Output of a DFT surrogate for possibly hypothetical materials

Calculations on PtTe2 monolayer/W(110) with ML-r2SCAN+rVV10 yield an energy per unit area to separate the interface into unrelaxed slabs of 1.98 J m⁻².

With ML-r2SCAN+rVV10, we obtain for the Rh(001)–HfSi2(111) (C49 structure) interface (remark: this method failed a lab check) an interface separation energy of 5.00 J m⁻².

With ML-r2SCAN meta-GGA, we obtain for Cu1 K1 Mn1 Se3 [P21/m] an E_form of -0.79 eV per atom.

With ML-HSE06 hybrid DFT, we obtain for Cl2 Te8 Zn9 [P42/nmc] a predicted bandgap energy of 1.99 eV.